# Values estimated by a neural network for real and hypothetical materials (not calculations)

We ran ML-r²SCAN on rhombohedral Ca3TiN3 (R-3, no. 148) and found that its mean electron effective mass is 1.2 m_e.